Task: estimate the ML-r2SCAN with hybrid band edges result for the interface between amorphous Sc2O3 and GaP (remark: a learned potential made the glass; this method failed a lab check).
Answer: electron barrier 1.3 eV

Task: estimate the ML-r2SCAN with hybrid band edges result for amorphous Tb1O1.29N0.14 on monolayer WSe2 (remark: a learned potential made the glass; this method failed a lab check; 4f levels left out).
Answer: electron barrier 2.5 eV

Q: What does ML-r2SCAN with hybrid band edges give for the interface between amorphous HfxSi1−xO2 (x = 0.8) and GaP (remark: a learned potential made the glass; this method failed a lab check)?
A: The electron barrier is 1.8 eV.

Task: estimate the ML-r2SCAN with hybrid band edges result for the interface between amorphous Dy0.7Hf0.3O1.65 and GaN (remark: a learned potential made the glass; this method failed a lab check; 4f levels left out).
Answer: electron barrier 1.5 eV

Task: estimate the ML-r2SCAN with hybrid band edges result for amorphous Ge0.6Hf0.4O1.4 on 4H-SiC (remark: a learned potential made the glass; this method failed a lab check).
Answer: electron barrier 0.3 eV

Task: estimate the ML-r2SCAN with hybrid band edges result for amorphous Sc2Ca2O5 on 4H-SiC (remark: a learned potential made the glass; this method failed a lab check).
Answer: electron barrier 0.1 eV

Task: estimate the ML-r2SCAN with hybrid band edges result for the interface between amorphous Sc0.8Er0.2O1.5 and single-layer MoS2 (remark: a learned potential made the glass; this method failed a lab check; 4f levels left out).
Answer: electron barrier 3.0 eV

Task: estimate the ML-r2SCAN with hybrid band edges result for the interface between amorphous In0.6B0.4O1.5 and single-layer WS2 (remark: a learned potential made the glass; this method failed a lab check).
Answer: electron barrier -0.4 eV

Task: estimate the ML-r2SCAN with hybrid band edges result for the interface between amorphous Sc0.5Mo0.5O1.27N0.32 and GaN (remark: a learned potential made the glass; this method failed a lab check).
Answer: electron barrier 0.6 eV

Task: estimate the ML-r2SCAN with hybrid band edges result for the interface between amorphous BaSrO2 and GaN (remark: a learned potential made the glass; this method failed a lab check).
Answer: electron barrier 0.8 eV

Task: estimate the ML-r2SCAN with hybrid band edges result for the interface between amorphous Ga0.9Ti0.1O1.13N0.28 and GaN (remark: a learned potential made the glass; this method failed a lab check).
Answer: electron barrier 0.4 eV

Q: What does ML-r2SCAN with hybrid band edges give for amorphous Pr0.7Mg0.3O1.35 on 4H-SiC (remark: a learned potential made the glass; this method failed a lab check; 4f levels left out)?
A: The electron barrier is 0.0 eV.